Estimates for ideal, clean interfaces

crystal; method; remark; result
P4/mmm FeNi(001) on P63/mmc PtSb(10-10); surrogate r2SCAN+rVV10; -; ideal work of separation (W_sep) 2.68 J/m^2
LaB6(111) (calcium hexaboride type)–Nb(110) interface; surrogate r2SCAN+rVV10; this method has passed no lab check, and failed one on pairs that react; separation work 3.44 J/m^2
LaMg(100) (Pm-3m)/Ag2ZnSiS4(010) (Pc); surrogate r2SCAN+rVV10; this method failed a lab check: work of separation; ideal work of separation (W_sep) 1.85 J/m^2
ZnRh2O4(111) (Fd-3m)/Ba5Nb4O15(0001) (P-3m1); surrogate r2SCAN+rVV10; -; ideal work of separation (W_sep) 1.98 J/m^2
P63/mmc Ti2AlC(0001) on Pm-3m TiRu(100); surrogate r2SCAN+rVV10; -; ideal work of separation (W_sep) 5.08 J/m^2
LaTaO4(001) (P21/c)/Sr2B2O5(001) (P21/c); surrogate r2SCAN+rVV10; -; ideal work of separation (W_sep) 1.73 J/m^2
V-ended V2AlC(0001) (211 MAX type)–Cd(0001) interface; surrogate r2SCAN+rVV10; this method has passed no lab check, and failed one on pairs that react; separation work 2.63 J/m^2
ErMg(100) (Pm-3m)/Zr3Te(110) (I-4); surrogate r2SCAN+rVV10; -; ideal work of separation (W_sep) 2.64 J/m^2
P-3m1 La2O3(0001) on P-3m1 TiS2(0001); surrogate r2SCAN+rVV10; -; ideal work of separation (W_sep) 0.59 J/m^2
MgCu2(110) (Fd-3m)/SiO2(110) (I-42d); surrogate r2SCAN+rVV10; this method failed a lab check: work of separation; ideal work of separation (W_sep) 1.9 J/m^2
MnIr(112) (P4/mmm)/BP(110) (F-43m); surrogate r2SCAN+rVV10; this method failed a lab check: work of separation; ideal work of separation (W_sep) 2.91 J/m^2
Cr(111) (Im-3m)/BeSe(110) (F-43m); surrogate r2SCAN+rVV10; this method failed a lab check: work of separation; ideal work of separation (W_sep) 1.25 J/m^2
CuGaSe2(110) (I-42d)/Na2O(110) (Fm-3m); surrogate r2SCAN+rVV10; -; ideal work of separation (W_sep) 1.34 J/m^2
P63/mmc PtSn(10-11) on Im-3m Nb(110); surrogate r2SCAN+rVV10; -; ideal work of separation (W_sep) 3.5 J/m^2
P63/mmc Mg(0001) on Pbam Bi2Al4O9(100); surrogate r2SCAN+rVV10; this method failed a lab check: work of separation; ideal work of separation (W_sep) 0.48 J/m^2
ScRh3(111) (Pm-3m)/LaSb(100) (Fm-3m); surrogate r2SCAN+rVV10; -; ideal work of separation (W_sep) 2.37 J/m^2
CoSn2(100) (I4/mcm)/Ta(110) (Im-3m); surrogate r2SCAN+rVV10; -; ideal work of separation (W_sep) 2.81 J/m^2
NiB(010) (Cmcm)/ZrN(100) (Fm-3m); surrogate r2SCAN+rVV10; -; ideal work of separation (W_sep) 2.37 J/m^2
Fm-3m GeTe(100) on I4/mmm Rb2HgO2(001); surrogate r2SCAN+rVV10; -; ideal work of separation (W_sep) 0.24 J/m^2
Mo(110) (Im-3m)/CaPtF6(12-32) (R-3); surrogate r2SCAN+rVV10; this method failed a lab check: work of separation; ideal work of separation (W_sep) 3.24 J/m^2
TiB(210) (FeB type)–Ni(001) interface; surrogate r2SCAN+rVV10; this method has passed no lab check, and failed one on pairs that react; separation work 4.97 J/m^2
Ti5Si4(100) (P41212)/V3B4(112) (Immm); surrogate r2SCAN+rVV10; -; ideal work of separation (W_sep) 4.09 J/m^2
Na(111) (Im-3m)/ZnO2H2(001) (P212121); surrogate r2SCAN+rVV10; this method failed a lab check: work of separation; ideal work of separation (W_sep) 1.04 J/m^2
FeNi3(100) (Pm-3m)/Ho(10-11) (P63/mmc); surrogate r2SCAN+rVV10; -; ideal work of separation (W_sep) 3.82 J/m^2